Compound  Space group  Method  Im ε_inter at ħω = 5 eV
orthorhombic Sc3MnPd2  Cmmm, No. 65  ML-r2SCAN  10.0
tetragonal CaPd2PtB  P4mm, No. 99  ML-r2SCAN  5.22
hexagonal Zr4BiSbAs2  P-6m2, No. 187  ML-r2SCAN  9.5
cubic Sr2Ni5GeRh2  Fm-3m, No. 225  ML-r2SCAN  6.17
Dy2MgZr2TePd13  P6/mmm  ML-r2SCAN  7.78
Zn6AgAl  P4/mmm  ML-r2SCAN  1.94
triclinic Pd2Pt3WSe4S6  P-1, No. 2  ML-r²SCAN+rVV10  7.01
tetragonal CaAuZnSn2  I-4m2, No. 119  ML-r2SCAN  5.47
tetragonal LiAlSi  P4/nmm, No. 129  ML-r2SCAN  9.8
tetragonal CeNi2Si3  I4/mmm, No. 139  ML-r2SCAN  10.3
orthorhombic La2AuCu3  Fmmm, No. 69  ML-r2SCAN  5.25
tetragonal MgPd9Au2  P4/mmm, No. 123  ML-r2SCAN  5.00
HfNiIr2PtRh  R3m  ML-r2SCAN  9.6
tetragonal ScAu2Ga  P4/mmm, No. 123  ML-r2SCAN  8.11
orthorhombic GeNi3Mg4  Immm, No. 71  ML-r2SCAN  5.71
tetragonal MgCa5Cu2  I4/mmm, No. 139  ML-r2SCAN  2.77